At the ML-r2SCAN+rVV10 level, Hf2S [P-3m1] shows an interband ε2 at 5 eV of 8.36.
At the ML-DFT-r2SCAN level, NbWSi4 [P4/mmm] shows an interband ε2 at 5 eV of 21.8.
According to ML-DFT-r2SCAN, La3SnB [Pm-3m] has an interband ε2 at 5 eV of 7.34.
According to ML-DFT-r2SCAN, monoclinic ScMg3Pt [P2_1/m] has an interband ε2 at 5 eV of 5.19.
At the ML-DFT-r2SCAN level, Sc4VMo5C10 [P-42m] shows an interband ε2 at 5 eV of 11.1.
At the ML-DFT-r2SCAN level, tetragonal Ag8Si [I4/mmm] shows an interband ε2 at 5 eV of 4.10.
At the ML-DFT-r2SCAN level, monoclinic Ca3Au4Zn7 [C2/m] shows an interband ε2 at 5 eV of 4.81.
At the ML-DFT-r2SCAN level, tetragonal ordered CrIn4.5Ga0.5 [P4/mmm] shows an interband ε2 at 5 eV of 2.97.